Estimated by a model fitted to DFT

Q: What does surrogate r2SCAN give for the interstitial Ti atom in the +3 charge state in HfO2 (monoclinic)?
A: The migration barrier is 2.61 eV.